Machine-learning estimates, not calculations

Q: What does estimated DFT (r2SCAN) give for diffusion of the Y_Mg-V_Mg complex in rock-salt MgO (charge state -1)?
A: The migration barrier is 2.8 eV.